{"formula": "LaAgOTe", "sg": "P4/nmm", "xc": "ML-r²SCAN", "mean longitudinal polar phonon [meV]": 31}
{"formula": "BaSrTiF₆", "sg": "C2", "xc": "ML-r²SCAN+U shifted to the HSE06 gap", "refractive index at long wavelengths": 1.47}
{"formula": "SmPS₄", "sg": "I4₁/acd", "xc": "ML-r²SCAN shifted to the HSE06 gap", "refractive index at 589 nm": 2.5}
{"formula": "YNi2Al9", "sg": "I41/amd", "xc": "ML-r²SCAN", "resistivity times mean free path [×10⁻¹⁶ Ω m²]": 20}
{"formula": "PtIn₆Ga₂Te₈", "sg": "Fm3̄m", "case": "at 300 K", "xc": "ML-r²SCAN", "heat capacity weighted anharmonic linewidth percent of frequency": 3.2}
{"formula": "Rb₂SnO₂", "sg": "P2₁2₁2₁", "xc": "ML-r²SCAN", "distance to the next valence band [eV]": 0.03}
{"formula": "C₁₂H₆O₄P₂", "sg": "P2₁/c", "xc": "ML-r²SCAN+rVV10 shifted to the HSE06 gap", "onset of direct absorption at 1 per μm [eV]": 4.2}
{"formula": "BeTe (110)/YScO₃ (100) heterointerface, fit 2", "xc": "ML-r²SCAN+rVV10 with HSE06 band edges", "conduction offset (film less substrate) [eV]": -0.6}
{"formula": "Ni2PtTe4", "sg": "Imma", "xc": "ML-r²SCAN", "cohesive energy with spin-orbit coupling [eV/atom]": 3.4}
{"formula": "Sc₃Cu₃Sb₄", "sg": "I4̄3d", "xc": "ML-r²SCAN", "gap slope with pressure [meV/GPa]": 1}
{"formula": "CaAu₄Cd₂", "sg": "I4/mmm", "xc": "ML-r²SCAN", "interband ε2 (2 eV)": 21}
{"formula": "CoZrO₄", "sg": "Cmmm", "xc": "ML-r²SCAN", "elastic constant (C33) [GPa]": 457}